Throughout this document, values are a machine-learned model's estimates of what the named functional would produce, not calculations or measurements. Some random noise has been added.

Here the pair binding strength (energy by which the neutral pair lies below its separate neutral constituents) for a complex of the Ta interstitial and H at an interstitial site at nearest-neighbour separation in Ge (Fd-3m) is given by ML-HSE06 as 1.9 eV.
For reference, the ML-HSE06 defect-defect binding energy for Na occupying one Ge site in the first coordination shell of the Sr_Ge substitutional defect in SiGe (remark: all defects neutral) is 2.8 eV.
Based on ML-HSE06, the pair binding energy for the 1NN complex of Ta on the Ge sublattice with a single Au interstitial in Ge (Fd-3m) (remark: all defects neutral) is estimated at about 2.46 eV.
The ML-HSE06 number for the defect-defect binding energy of the Nb_Si substitutional defect directly beside an interstitial Cu atom in SiGe (F-43m) (remark: all defects neutral) is 2.5 eV.
Result for a pair of adjacent defects in SiGe comprising H occupying one Ge site and the Y-on-Si substitution, ML-HSE06 level, binding energy (cost of moving the two defects far apart, all species neutral): 3.0 eV.
Question: For a defect pair in germanium with Pd at an interstitial site next to an extra Au atom between lattice sites, what is the association energy (energy released on pairing, with all species neutral) in ML-HSE06? Answer: 1.1 eV.
